# Neural-network predictions for possibly hypothetical materials (not calculations)

[ML-DFT-r2SCAN] Sr2ZnPW2O8 (P-1): energy of zero-point lattice vibrations = 65.8 meV per atom
[ML-r2SCAN+rVV10] Ba5CaNi2Bi4 (Cm): energy of zero-point lattice vibrations = 16.3 meV per atom
[ML-DFT-r2SCAN] CuGd₂KS₄ (Cmcm): energy of zero-point lattice vibrations = 31.9 meV per atom
[ML-DFT-r2SCAN] MgBeGe₂P₄ (I4̄): energy of zero-point lattice vibrations = 54.2 meV per atom
[ML-DFT-r2SCAN] NaSnO₅P (C2/c): energy of zero-point lattice vibrations = 82 meV per atom
[ML-r2SCAN+rVV10] Al₂SrTe₄ (P4/nbm): energy of zero-point lattice vibrations = 27.7 meV per atom
[ML-DFT-r2SCAN] SrF₄ (P2₁/m): energy of zero-point lattice vibrations = 42.3 meV per atom
[ML-DFT-r2SCAN] Ag₄Sr (I4/mmm): energy of zero-point lattice vibrations = 16.7 meV per atom
[ML-r2SCAN+U] MgMnCo2O6 (R3): energy of zero-point lattice vibrations = 82 meV per atom
[ML-DFT-r2SCAN] Au₃₁TlS₁₆ (R3̄m): energy of zero-point lattice vibrations = 27.2 meV per atom
[ML-r2SCAN+rVV10] RhPoCl (C2/m): energy of zero-point lattice vibrations = 28.2 meV per atom
[ML-r2SCAN+rVV10] CuC2S2O6Cl6 (P-1): energy of zero-point lattice vibrations = 80 meV per atom
[ML-r2SCAN+rVV10] Sn₂Li₂Se₃ (P1̄): energy of zero-point lattice vibrations = 28.9 meV per atom
[ML-r2SCAN+U] Cu₇Ba₅K₇O₁₂ (Cm): energy of zero-point lattice vibrations = 39.9 meV per atom
[ML-r2SCAN+rVV10] Ag₄TeS (Cm): energy of zero-point lattice vibrations = 19.9 meV per atom
[ML-DFT-r2SCAN] Cd₂ZnErP₃ (P6₃/mmc): energy of zero-point lattice vibrations = 31.8 meV per atom